Values estimated by a neural network (not simulated directly).

Q: What does an ML model of the study of adsorption in HSE06+D4 (starting from r2SCAN's structures) give for the YAu2Ag3 (11-3) surface (C2/m, no. 12)?
A: The energy of adsorption of chlorine from D4-corrected HSE06 is -1.9 eV.

Task: estimate the ML model of the study of adsorption in HSE06+D4 (starting from r2SCAN's structures) result for the MgZr2V3C6 (10-10) surface (P-3m1, no. 164).
Answer: energy of adsorption of fluorine from D4-corrected HSE06 -2.0 eV

Task: estimate the ML-RPBE result for the (21-31) surface of CsTaWN4 (P63).
Answer: Ead of N using RPBE 0.3 eV

Q: What does ML-RPBE give for the Ba3Ge4S (112) surface (I4/mcm, no. 140)?
A: The Ead of H using RPBE is 0.1 eV.

Task: estimate the ML model of the study of adsorption in HSE06+D4 (starting from r2SCAN's structures) result for the LaZr2In5RuAu11 (100) surface (C2, no. 5).
Answer: energy of adsorption of oxygen from D4-corrected HSE06 -0.3 eV

Q: What does ML-RPBE give for the (10-10) surface of Nb3Ti2Ga3 (P63/mcm)?
A: The Ead of N using RPBE is -2.4 eV.

Q: What does ML-RPBE give for the (01-11) surface of Ba4IrO6 (R-3c)?
A: The Ead of Cl using RPBE is -2.0 eV.

Q: What does ML-r2SCAN give for the (10-13) surface of In2Sn2O5 (P-3m1)?
A: The E_ads of OH (r2SCAN) is 0.2 eV.

Q: What does ML-RPBE give for the NiNbSi (11-20) surface (P6_3/mmc, no. 194)?
A: The Ead of H using RPBE is -0.8 eV.

Q: What does ML-r2SCAN give for the CrNiRh2 (100) surface (P4/mmm, no. 123)?
A: The r²SCAN adsorption energy of H is -0.7 eV.

Q: What does ML-RPBE give for the CoPd (10-11) surface (P-6m2, no. 187)?
A: The Ead of O using RPBE is 0.3 eV.

Q: What does ML-r2SCAN give for the (110) surface of Cs16HfGa22Sn (Pm-3m)?
A: The r²SCAN adsorption energy of H is -0.3 eV.

Q: What does ML-r2SCAN give for the (301) surface of Co3B2 (P4/mbm)?
A: The E_ads of CO (r2SCAN) is -1.8 eV.

Task: estimate the ML-RPBE result for the MnCo2Al8 (010) surface (Cmmm, no. 65).
Answer: Ead of N using RPBE -0.8 eV

Task: estimate the ML-RPBE result for the La2YCo2 (10-1) surface (C2/c, no. 15).
Answer: Ead of O using RPBE -2.6 eV

Q: What does ML-RPBE give for the CeScSi-type TbTiGe (100) surface?
A: The Ead of H using RPBE is -0.9 eV.